ML-r2SCAN with HSE06 band edges predicts that La(Rh) in perovskite lanthanum rhodate (growth conditions giving the lowest defect formation energy) (remark: further charges may be stable) has an E_f(q = +1, E_F = E_VBM) of 1.94 eV.

ML-r2SCAN+rVV10 with HSE06 band edges gives Cu(Ca) in SrCa2Bi2 (P-3m1) (growth conditions giving the lowest defect formation energy) (remark: further charges may be stable) an E_f(q = +1, E_F = E_VBM) of 2.04 eV.

ML-r2SCAN+rVV10 with HSE06 band edges predicts that Tl(Hg) in Rb2HgSiTe4 (I-42m) (growth conditions giving the lowest defect formation energy) (remark: further charges may be stable) has an E_f(q = +1, E_F = E_VBM) of -0.42 eV.

ML-r2SCAN with HSE06 band edges predicts that As(Zn) in zinc tin arsenide (R-3) (growth conditions giving the lowest defect formation energy) (remark: further charges may be stable) has an E_f(q = +1, E_F = E_VBM) of 1.05 eV.

ML-r2SCAN with HSE06 band edges gives Nd(Ga) in ordered Ga0.25Al0.75N (Pmn21) (growth conditions giving the lowest defect formation energy) (remark: further charges may be stable) an E_f(q = +1, E_F = E_VBM) of 2.15 eV.

ML-r2SCAN with HSE06 band edges predicts that H(i) in Ba3AlF9 (Pnma) (growth conditions giving the lowest defect formation energy) (remark: further charges may be stable) has an E_f(q = +1, E_F = E_VBM) of -3.28 eV.

ML-r2SCAN with HSE06 band edges gives Hf vacancy in Sr2Hf7O16 (R-3) (in the growth that favours it most) (remark: further charges may be stable) an E_f(q = +1, E_F = E_VBM) of 4.99 eV.

ML-r2SCAN+rVV10 with HSE06 band edges predicts that Se(As) in BaSr2As2 (P-3m1) (growth conditions giving the lowest defect formation energy) (remark: further charges may be stable) has an E_f(q = +1, E_F = E_VBM) of -0.83 eV.

ML-r2SCAN with HSE06 band edges gives V(O) in Ba3MgAs2O9 (P63/mmc) (growth conditions giving the lowest defect formation energy) (remark: further charges may be stable) an E_f(q = +1, E_F = E_VBM) of -0.78 eV.

ML-r2SCAN with HSE06 band edges gives H(i) in periclase (magnesium oxide) (growth conditions giving the lowest defect formation energy) (remark: further charges may be stable) an E_f(q = +1, E_F = E_VBM) of -0.90 eV.

ML-r2SCAN with HSE06 band edges gives H(i) in perovskite SmGaO3 (growth conditions giving the lowest defect formation energy) (remark: further charges may be stable) an E_f(q = +1, E_F = E_VBM) of -1.48 eV.

ML-r2SCAN+rVV10 with HSE06 band edges predicts that a substitutional dysprosium impurity at the tellurium site in SbSiTe3 (R-3) (in the growth that favours it most) (remark: further charges may be stable) has an E_f(q = +1, E_F = E_VBM) of 2.25 eV.